ML estimates (not first-principles results).

ML-r²SCAN predicts that Ru1 Ti6 Zn2 [P-62m] has a lowest Drude plasma frequency of 1.63 eV. ML-r²SCAN predicts that LaScAg2Ge2 [P-3m1] has a lowest Drude plasma frequency of 1.40 eV. ML-r²SCAN gives Al3 Ba1 Pd1 [Cmcm] a lowest Drude plasma frequency of 3.28 eV. ML-r²SCAN gives As2 S1 Te1 Zr2 [Imm2] a lowest Drude plasma frequency of 0.58 eV. ML-r²SCAN gives Co2 Pt3 Rh3 [P-6m2] a lowest Drude plasma frequency of 4.78 eV. ML-r²SCAN gives B3 C2 N3 S1 Y6 [P2_1/c] a lowest Drude plasma frequency of 1.74 eV. ML-r²SCAN predicts that NiSiSe [P21/c] has a lowest Drude plasma frequency of 0.97 eV. ML-r²SCAN predicts that Ga1 In2 Pt2 [C2/m] has a lowest Drude plasma frequency of 4.75 eV. ML-r²SCAN gives BaLa5Ni6 [Immm] a lowest Drude plasma frequency of 3.17 eV. ML-r²SCAN gives Rb1 S4 Zr2 [P2_1/m] a lowest Drude plasma frequency of 0.27 eV. ML-r²SCAN predicts that Mg1 Pt8 Ru4 Ti3 [P1] has a lowest Drude plasma frequency of 2.48 eV. ML-r²SCAN gives Sr5Co12Si23 [P-4m2] a lowest Drude plasma frequency of 1.13 eV. ML-r²SCAN predicts that Cu3 Ni4 Sn1 Sr2 [P-4m2] has a lowest Drude plasma frequency of 2.61 eV. ML-r²SCAN gives As4 Ce1 Hf1 Sc1 Y1 [P2/m] a lowest Drude plasma frequency of 3.03 eV. ML-r²SCAN predicts that LaCu2Nb5 [Immm] has a lowest Drude plasma frequency of 3.34 eV. ML-r²SCAN gives Zr2Mn2AlInRh2 [P2] a lowest Drude plasma frequency of 1.65 eV. ML-r²SCAN predicts that YP4 [P4/mbm] has a lowest Drude plasma frequency of 1.64 eV. ML-r²SCAN predicts that Fe3 Mo2 Th2 [C2/m] has a lowest Drude plasma frequency of 1.98 eV. ML-r²SCAN predicts that Ga1 Ni1 Pd1 Pt1 [Cm] has a lowest Drude plasma frequency of 3.76 eV. ML-r²SCAN predicts that Cr6 Mn7 [C2/m] has a lowest Drude plasma frequency of 2.10 eV. ML-r²SCAN gives Ta2V5Mo [Pbam] a lowest Drude plasma frequency of 3.45 eV. ML-r²SCAN gives Co1 N3 P2 Sc6 Sn4 [Cmcm] a lowest Drude plasma frequency of 1.15 eV. ML-r²SCAN predicts that Cu3 Mg2 Rh3 [Pm] has a lowest Drude plasma frequency of 3.07 eV. ML-r²SCAN gives Cu2 In1 Mg8 [C2/m] a lowest Drude plasma frequency of 5.38 eV.